Task: estimate the ML-r²SCAN+rVV10 result for Ia-3 Dy2O3(110) on P21/m HfS3(001) (remark: this method failed a lab check).
Answer: work of separation 0.43 J/m²

Q: What does ML-r²SCAN+rVV10 give for Im-3m Mo(100) on Pmc21 AlGaN2(010) [wurtzite (10-10)] (remark: this method failed a lab check)?
A: The work of separation is 2.99 J/m².

Q: What does ML-r²SCAN+rVV10 give for rhombohedral NaHoS2(10-14) on top of orthorhombic SrHfO3(010) (remark: this method failed a lab check)?
A: The work of separation is 1.99 J/m².

Q: What does ML-r²SCAN+rVV10 give for hexagonal Re(0001) on top of trigonal SiO2(10-10) (remark: this method failed a lab check)?
A: The work of separation is 2.82 J/m².

Task: estimate the ML-r²SCAN+rVV10 result for hexagonal TiSe(10-10) on top of orthorhombic KAuO2(010) (remark: this method failed a lab check).
Answer: work of separation 0.22 J/m²

Task: estimate the ML-r²SCAN+rVV10 result for P63/mmc Mg(10-11) on I41md NbP(001) (remark: this method failed a lab check).
Answer: work of separation 2.86 J/m²

Q: What does ML-r²SCAN+rVV10 give for rhombohedral SrSn2As2(0001) on top of trigonal HfTe2(0001) (remark: this method failed a lab check)?
A: The work of separation is 0.35 J/m².

Task: estimate the ML-r²SCAN+rVV10 result for TiO2(101) [I4_1/amd] on top of fcc Cu(111) (remark: this method failed a lab check).
Answer: work of separation 1.03 J/m²